Surrogate-model predictions

1. sapphire (Al2O3), Al vacancy complexed with a Cu interstitial (V_{Al}–Cu_{i}): ML-estimated HSE06 (remark: shallow levels aren't counted) acceptor ionization energy (0/-) 1.96 eV
2. zinc-blende GaP in No. 216, N incorporated on the P sublattice complexed with a Li interstitial (N_{P}–Li_{i}): surrogate HSE06 binding energy of the complex for (N_{P}–Li_{i}) (q = +1) formed from N_{P} (q = 0) + Li_{i} (q = +1) (> 0 is attractive) -0.03 eV
3. GeO2 in P3121, Te migration by the interstitial mechanism, α-quartz, charge 0: ML-estimated r2SCAN migration barrier 0.76 eV
4. wurtzite AlN, Si incorporated on the Al sublattice complexed with a Mn interstitial (Si_{Al}–Mn_{i}): surrogate HSE06 binding energy of the complex for (Si_{Al}–Mn_{i}) (q = -1) formed from Si_{Al} (q = -1) + Mn_{i} (q = 0) (> 0 is attractive) 1.6 eV
5. hexagonal La2O3, N incorporated on the O sublattice complexed with Ti incorporated on the La sublattice (N_{O}–Ti_{La}): surrogate HSE06 (remark: shallow levels aren't counted) ε(3+/2+) − E_v 2.11 eV
6. 3C-SiC in F-43m, B on C's site next to Cl on C's site: surrogate HSE06 (remark: shallow levels aren't counted) E_c − ε(2+/+) 0.45 eV
7. beta-Si3N4, P incorporated on the Si sublattice complexed with Sn incorporated on the Si sublattice (P_{Si}–Sn_{Si}): estimated HSE06 binding energy of the complex for (P_{Si}–Sn_{Si}) (q = -3) formed from P_{Si} (q = -1) + Sn_{Si} (q = -2) (> 0 is attractive) -0.05 eV
8. wurtzite GaN in P63mc, Ca on Ga's site next to interstitial Fe: surrogate HSE06 (remark: shallow levels aren't counted) donor ionization energy (+/0) 1.71 eV
9. orthorhombic Si2N2O in No. 36, migration of the Ga interstitial, q=+3: surrogate r2SCAN migration barrier 0.79 eV
10. Cu2O in Pn-3m, C on O's site next to Si on Cu's site: surrogate HSE06 binding energy of the complex for Fermi level in the middle of the gap (> 0 is attractive) 1.51 eV
11. monoclinic Ga2O3, F incorporated on the O sublattice complexed with Lu incorporated on the Ga sublattice (F_{O}–Lu_{Ga}): ML-HSE06 binding energy of the complex for (F_{O}–Lu_{Ga}) (q = +1) formed from F_{O} (q = +1) + Lu_{Ga} (q = 0) (> 0 is attractive) 0.11 eV
12. HfO2 in Pca21, Be on Hf's site next to W on Hf's site: surrogate HSE06 binding energy of the complex for neutral pair from neutral constituents (> 0 is attractive) 4.97 eV
13. BN in F-43m, Ti on B's site next to Zr on B's site: ML-HSE06 binding energy of the complex for (Ti_{B}–Zr_{B}) (q = -2) formed from Ti_{B} (q = -1) + Zr_{B} (q = -1) (> 0 is attractive) 1.29 eV
14. rhombohedral perovskite LaAlO3, Sn incorporated on the Al sublattice complexed with a Fe interstitial (Sn_{Al}–Fe_{i}): ML-HSE06 (remark: shallow levels aren't counted) ε(+/0) − E_v 4.83 eV
15. zinc-blende GaAs, Ag incorporated on the Ga sublattice complexed with K incorporated on the Ga sublattice (Ag_{Ga}–K_{Ga}): ML-HSE06 binding energy of the complex for (Ag_{Ga}–K_{Ga}) (q = 0) formed from Ag_{Ga} (q = 0) + K_{Ga} (q = 0) (> 0 is attractive) 0.56 eV
16. alpha-quartz SiO2, Sn incorporated on the Si sublattice complexed with Zn incorporated on the Si sublattice (Sn_{Si}–Zn_{Si}): ML-estimated HSE06 (remark: shallow levels aren't counted) acceptor ionization energy (0/-) 2.03 eV
17. rock-salt MgO in No. 225, diffusion of the Cl_{O}-V_{O} complex, q=+3: ML-predicted HSE06 migration barrier 2.35 eV
18. zinc-blende GaSb in No. 216, K incorporated on the Ga sublattice complexed with a Cl interstitial (K_{Ga}–Cl_{i}): ML-predicted HSE06 (remark: shallow levels aren't counted) acceptor ionization energy (0/-) 0.14 eV
19. InGaZnO4 in No. 10, Al incorporated on the Zn sublattice complexed with Ca incorporated on the In sublattice (Al_{Zn}–Ca_{In}), modeled as an ordered alloy: ML-predicted HSE06 binding energy of the complex for (Al_{Zn}–Ca_{In}) (q = 0) formed from Al_{Zn} (q = +1) + Ca_{In} (q = -1) (> 0 is attractive) 0.37 eV
20. CuAu-I ordered InGaAs2, Ag incorporated on the Ga sublattice complexed with Al incorporated on the In sublattice (Ag_{Ga}–Al_{In}), modeled as an ordered alloy: estimated HSE06 binding energy of the complex for (Ag_{Ga}–Al_{In}) (q = -1) formed from Ag_{Ga} (q = -1) + Al_{In} (q = 0) (> 0 is attractive) 0.08 eV
21. rutile TiO2 in No. 136, diffusion of the As_{O}-V_{O} complex, q=-1: ML-HSE06 migration barrier 2.69 eV
22. diamond (C), P at a substitutional site complexed with a N interstitial (P_{C}–N_{i}): surrogate HSE06 binding energy of the complex for neutral pair from neutral constituents (> 0 is attractive) 3.33 eV
23. 2H-MoS2 in No. 194, C interstitial complexed with a Li interstitial (C_{i}–Li_{i}): estimated HSE06 (remark: shallow levels aren't counted) ε(3+/2+) − E_v 0.05 eV
24. m-ZrO2, Fe incorporated on the Zr sublattice complexed with Y incorporated on the Zr sublattice (Fe_{Zr}–Y_{Zr}): ML-HSE06 (remark: shallow levels aren't counted) ε(-/2-) − E_v 1.56 eV